Every entry in this file is a machine-learned estimate of what the listed functional would return, not a calculated or measured result. Some random noise has been added.

ML-estimated r²SCAN predicts the interface segregation energy (lowest-energy interface site minus semiconductor bulk site) for a single Ti interstitial at the boundary between Si (110) and a film of RhSi (remark: an idealized interface) to be -2.64 eV.
The table lists the ML-estimated r²SCAN dopant segregation energy (positive if the dopant prefers the semiconductor interior to every interface site) for one Pt atom in an interstitial position at the SiGe (100) face beneath a layer of Yb (remark: an idealized interface) as -3.2 eV.
Modelling Al at an interstitial site where ScNi₂Ga meets Si (111) (remark: an idealized interface) with ML-estimated r²SCAN, one finds that the solute segregation energy (energy with the dopant at its preferred interface site less that with it in the semiconductor) is -2.11 eV.
The predicted best-site segregation energy for the Sn-on-Si substitution at the Si (110) face beneath a layer of Zr₃Cu₄Si₂ (remark: an idealized interface), using ML-estimated r²SCAN, is -0.9 eV.
For reference, the ML-estimated r²SCAN bulk-to-interface transfer energy (dopant energy at the best interface site minus that in the semiconductor) for the Zr₂Ag/Si (100) heterointerface hosting the Au interstitial (remark: an idealized interface) is about -3.9 eV.
According to ML-estimated r²SCAN, the interface segregation energy (lowest-energy interface site minus semiconductor bulk site) for the Ag_i defect placed at the Nb₃Sn-on-Si (100) interface (remark: an idealized interface) equals about -2.6 eV.
Question: For the H_i defect at the Yb (fcc)/Si (100) interface (remark: an idealized interface), what is the interface segregation energy (referenced to the dopant inside the semiconductor, negative if the best interface site attracts it) in ML-estimated r²SCAN? Answer: -1.56 eV.
Entry for the Na interstitial located at the Si (100)/Mo boundary (remark: an idealized interface): ML-estimated r²SCAN interface segregation energy (lowest-energy interface site minus semiconductor bulk site) = about -1.3 eV.
Here the bulk-to-interface transfer energy (dopant energy at the best interface site minus that in the semiconductor) for Sc at an interstitial site in the interfacial region of LaCu₂/Si (100) (remark: an idealized interface) is given by ML-estimated r²SCAN as -2.68 eV.
For Fe at an interstitial site at the interface of Ni₃Ge (Cu3Au type) on Si (110) (remark: an idealized interface), the ML-estimated r²SCAN segregation energy (dopant energy at the best interface site minus that inside the semiconductor) is -2.2 eV.
The entry for one Hf atom in an interstitial position located at the Ge (111)/Ca₅Si₃ (relaxed from COD 1525743) boundary (remark: an idealized interface) records the ML-estimated r²SCAN best-site segregation energy as about -1.1 eV.
Evaluating the segregation energy (dopant energy at the best interface site minus that inside the semiconductor) for a substitutional S atom at the plane of contact between In₀.₈Nb₀.₂O₁.₇ and Si (100) (remark: an idealized interface; a learned potential made the glass) with ML-estimated r²SCAN gives -0.7 eV.
For an extra Zr atom between lattice sites at the interface that Si (100) forms with PtIn₂ (relaxed from COD 9009697) (remark: an idealized interface), the interfacial segregation energy at the ML-estimated r²SCAN level of theory is -2.26 eV.
The segregation energy (best interface site versus semiconductor bulk, negative values favour pile-up) for the Pt interstitial located at the Si (111)/BaGe (relaxed from COD 2311050) boundary (remark: an idealized interface), according to ML-estimated r²SCAN, is -1.5 eV.
